Predictions of a model fitted to DFT for possibly hypothetical materials (not first-principles results):

triclinic C₁₀H₁₁NO₂S (space group P1̄, no. 2), at 300 K
functional: ML-r2SCAN
isotopically pure lattice thermal conductivity: 1.52 W/(m K)

rhombohedral YNiN₄Ge₂ (space group R3̄m, no. 166), neutral V_N, N-rich
functional: ML-r2SCAN
formation energy: 0.68 eV

trigonal GaN (space group P3m1, no. 156), Nᵢ
functional: ML-HSE06
remark: further charges may be stable
transition level above valence band (0/-1): 2.50 eV

triclinic CaLa₃Mg₃Zn₃In₆ (space group P1, no. 1)
functional: ML-r2SCAN
plasma frequency: 2.72 eV

N3PtP4 (space group R3m)
functional: ML-r2SCAN
resistivity at 300 K: 50 μΩ cm

monoclinic Y₂Pt₆Sn (space group C2/m, no. 12)
functional: ML-r2SCAN
formation energy: -0.96 eV per atom

monoclinic Sr₆SeO₅ (space group C2/m, no. 12), F_Se, in the growth that favours it most
functional: ML-r²SCAN+rVV10 with HSE06 band edges
remark: further charges may be stable
formation energy with Fermi level in mid gap: -0.46 eV

monoclinic Ce₈Pt₂Ge (space group C2/m, no. 12)
functional: ML-r2SCAN
plasma frequency: 1.66 eV

monoclinic Ca₃EuV₈O₂₄ (space group C2/m, no. 12), O hopping between interstitial positions, path: the easiest
functional: ML-r²SCAN on a learned potential's paths
migration barrier: 0.82 eV

largely disordered LaRu gate on a-HfO₂
functional: ML-r2SCAN
remark: a learned potential made the glass
unrelaxed work of separation: 3.39 J/m²

PdCu on InAlP2(110)
functional: ML-r²SCAN with HSE06 band edges
remark: this method failed a lab check
electron barrier: 1.14 eV

(0 1 0)-oriented orthorhombic Pr₂Si₂Hg surface (space group Cmmm, no. 65)
functional: ML-RPBE
adsorption energy of CO by RPBE: -0.92 eV

junction between Cd₀.₆₂₅Mg₀.₃₇₅S₀.₅Se₀.₅ and HgₓMg₁₋ₓSe (x = 0.3125), (001) orientation, at the in-plane lattice constant of ZnTe
functional: ML-HSE06+SOC
remark: this method failed a lab check
hole barrier from the first layer into the second: -0.20 eV

ScGa in contact with InGaP₂ (001)
functional: ML-r2SCAN
interface energy: -0.65 J/m²

monoclinic Ca₂MgPtO₆ (space group P2₁/c, no. 14)
functional: ML-r2SCAN
formation energy: -2.13 eV per atom

H in W at 550 K
functional: ML-r2SCAN
free energy of segregation to grain boundaries: -1.43 eV

I4/mcm W5Si3(110) on Imm2 SrSi6N8(100)
functional: ML-r²SCAN+rVV10 with HSE06 band edges
remark: this method failed a lab check
electron barrier: 1.86 eV

amorphous Ta0.7Zr0.3O2.35 on GaN
functional: ML-r²SCAN with hybrid band edges
remark: a learned potential made the glass; this method failed a lab check
electron barrier: 1.31 eV

tetragonal Ta₂Cr (space group I4/mcm, no. 140)
functional: ML-r2SCAN
resistivity at 300 K: 32.0 μΩ cm

RhPTe (space group P213), (100) surface
functional: ML-r²SCAN+rVV10
ionization potential: 5.03 eV

amorphous SiO₂-P₂O₅-K₂O (molar ratio 63.9:20.4:15.6)
functional: ML-r2SCAN
remark: a learned potential made the glass
static dielectric constant: 5.06

monoclinic PbNbO₃F (space group P2₁/c, no. 14)
functional: ML-r²SCAN+rVV10
formation energy: -2.64 eV per atom

(2 1 0)-oriented orthorhombic Gd₂Zr surface (space group Pnma, no. 62)
functional: ML-r²SCAN+rVV10
surface energy: 1.26 J/m²

junction between AlAs₁₋ₓPₓ (x = 0.875) and InₓGa₁₋ₓAs (x = 0.25), (110) orientation, at the in-plane lattice constant of GaAs₀.₆₂₅P₀.₃₇₅
functional: ML-HSE06+SOC
remark: this method failed a lab check
hole barrier from the first layer into the second: -1.19 eV